Estimates, from a fitted model

ML-estimated enthalpy of formation [eV atom⁻¹]:
RePH4S4: -0.30
CuAs: -0.02
CoClO4: -0.53
Fe2Ta2C3: -0.33
AlZrNb2: -0.27
HfAl2.66Zn0.34: -0.41
Li1.18Pt0.82: -0.54
holmium(III) telluride (Ho2Te3): -1.6
GaNaF4 [Pnma, orthorhombic]: -3.0
CdKBr3: -1.5
HoNaK2Cl6: -2.4
SrCaGe2O6: -2.7
Zr2CeO6 [C2/m, monoclinic]: -3.7
Nb3PrSe4F28: -2.5
Pd2TiIn: -0.57
Mo2CaO7: -2.3